Rough figures, taken from calculations and perturbed at random.

The approximate r2SCAN meta-GGA value of the transition level (0/2−) above Ev for the beryllium–hydrogen complex (Be_{B}–H_{i}) in boron nitride (BN) (F-43m, cubic) is 4.43 eV.
According to approximate HSE06 hybrid DFT, the VBO (In0.5Al0.5P relative to In0.5Ga0.5P) for the interface of In0.5Al0.5P on In0.5Ga0.5P(001) equals -0.17 eV.
Note that the approximate r2SCAN meta-GGA highest saddle-point energy for solute jumps for Vac_{O}-mediated C_{O} diffusion in tetragonal STO (neutral) is 2.4 eV.
At the approximate r²SCAN (Ansatz, on VASP's structure, k points: 4) level, the segregation energy E_seg from the bulk for the B-for-Si substitution at plane 3, site 1 (4-fold coordinated by Si) in a-Ti0.50Si0.50-on-Si contact sample 26 is about -1.0 eV.
